Estimates from a network trained on simulations for possibly hypothetical materials:

Q: What does ML-r²SCAN give for the (21-1) facet of Al3O4 [C2/c]?
A: The surface energy is 1.10 J/m².

Q: What does ML-r²SCAN give for LuGdO2Te [I4mm]?
A: The hole mass is 0.46 m_e.

Q: What does ML-r²SCAN give for a dilute In solute in Zr [P63/mmc]?
A: The heat of solution from its element is -0.91 eV.

Q: What does ML-DD-RSH-CAM with spin-orbit coupling give for ZnNiAgF5 [P21]?
A: The estimated band gap is 6.92 eV.